Surrogate-model predictions

{"formula": "HfO2", "case": "interstitially diffusing In in the +3 charge state, monoclinic", "xc": "surrogate r2SCAN", "migration barrier [eV]": 2.51}
{"formula": "InGaZnO4", "sg": "P2/m", "case": "interstitial Ba diffusion, ordered crystalline, charge +2", "xc": "estimated r2SCAN", "hopping barrier for long-range diffusion [eV]": 1.4}
{"formula": "monoclinic ZrO2", "case": "Pd_int in the +1 charge state", "xc": "ML-estimated r2SCAN", "energy barrier for diffusion (excluding formation) [eV]": 2.77}
{"formula": "wurtzite AlN", "case": "As_N-Fe_i pair", "xc": "surrogate HSE06", "binding energy (positive if they attract) (As_N(0) + Fe_i(0) → As_N–Fe_i(0)) [eV]": 0.34}
{"formula": "tetragonal SrTiO3", "case": "Lu(i)^+3", "xc": "ML-HSE06", "migration barrier [eV]": 1.95}
{"formula": "β-Ga2O3", "case": "one Re atom in place of a host Ga atom and substitutional Si on the Ga site on neighbouring sites", "xc": "surrogate HSE06", "remark": "shallow levels aren't counted", "energy of the +2/+1 transition above the valence band top [eV]": 3.27}
{"formula": "4H-SiC", "case": "oxygen at a carbon site paired with a zinc atom occupying a carbon site", "xc": "surrogate HSE06", "remark": "shallow levels aren't counted", "0/-2 thermodynamic level (from VBM) [eV]": 2.87}
{"formula": "bulk 2H-WSe2", "case": "Br replacing a Se atom next to O at a Se site", "xc": "ML-HSE06", "binding energy, neutral complex from neutral partners [eV]": 0.09}
{"formula": "bulk hexagonal BN", "case": "substitutional Hf on the B site next to Be substituting for B", "xc": "ML-HSE06", "binding energy of the -2 complex [eV]": -0.18}
{"formula": "α-quartz SiO2", "case": "Nb on Si's site next to interstitial N", "xc": "surrogate HSE06", "remark": "shallow levels aren't counted", "energy of the +3/+2 transition above the valence band top [eV]": 0.17}
{"formula": "wurtzite BeO", "sg": "P63mc", "case": "B substituting for Be paired with the Cu_i defect at nearest-neighbour distance", "xc": "ML-estimated HSE06", "binding energy (positive if they attract) (between neutral defects) [eV]": 3.79}
{"formula": "c-Si", "case": "Ni_i defect and interstitial Be on neighbouring sites", "xc": "ML-estimated HSE06", "remark": "shallow levels aren't counted", "transition level for +2/0 relative to the VBM [eV]": 0.41}